Machine-learning estimates, not calculations

| Compound | Method | Remark | Work of separation W_sep [J m⁻²] |
|---|---|---|---|
| YSi (001)/ThO2 (111) interface | estimated r2SCAN+rVV10 | this method failed a lab check: work of separation | 1 |